Estimates for ideal, clean interfaces

estimated r²SCAN+rVV10 predicts that HfSi2 (010) on top of NbB (111) has a work of separation of 4.48 J/m².
estimated r²SCAN+rVV10 gives PdAs2 (110) on top of NbP (101) a work of separation of 2.81 J/m².
estimated r²SCAN+rVV10 gives NbPd3 (001) on top of TaP (001) a work of separation of 4.9 J/m².
estimated r²SCAN+rVV10 predicts that Cu2O (110) on top of CsBr (110) has a work of separation of 1.08 J/m².
estimated r²SCAN+rVV10 predicts that V3Sn (110) on top of Au (110) has a work of separation of 4.45 J/m².
estimated r²SCAN+rVV10 predicts that cubic TaN (100) on top of SrMg (100) has a work of separation of 1.73 J/m².
estimated r²SCAN+rVV10 gives Ti3O (10-10) on top of HfB12 (111) a work of separation of 5.52 J/m².
estimated r²SCAN+rVV10 predicts that NiSb (0001) on top of NbAs (103) has a work of separation of 2.84 J/m².